Estimated by a model fitted to DFT

Within surrogate r2SCAN+rVV10, a film of BaTiO3(110) [P4mm] on InGaP2(100) [P-4m2] [zincblende (110)] is found to have a W_sep of 1.21 J/m^2. the V-terminated VB2(0001)/TiAl(101) interface was studied in surrogate r2SCAN+rVV10 (remark: this method has passed no lab check, and failed one on pairs that react), where its W_sep equals 4.55 J/m^2. Within surrogate r2SCAN+rVV10, a film of Ta2N(10-10) [P-31m] on SrMg2N2(10-11) [P-3m1] (remark: this method failed a lab check: work of separation) is found to have a W_sep of 2.46 J/m^2. Within surrogate r2SCAN+rVV10, a film of Ta2C(10-10) [P-3m1] on Ru(0001) [P63/mmc] is found to have a W_sep of 6.01 J/m^2. a film of RuO2(101) [P42/mnm] on MgV2O6(001) [C2/m] was studied in surrogate r2SCAN+rVV10 (remark: this method failed a lab check: work of separation), where its W_sep equals 1.37 J/m^2. P-62m Pd2Si(10-10) on P4/mmm MnPd(101) was studied in surrogate r2SCAN+rVV10, where its W_sep equals 3.06 J/m^2. a film of Ni3Si(111) [Pm-3m] on SeO2(100) [P42/mbc] was studied in surrogate r2SCAN+rVV10 (remark: this method failed a lab check: work of separation), where its W_sep equals 0.79 J/m^2. Within surrogate r2SCAN+rVV10, a film of MoO2(001) [P42/mnm] on ZrPtGe(100) [Pnma] is found to have a W_sep of 3.57 J/m^2.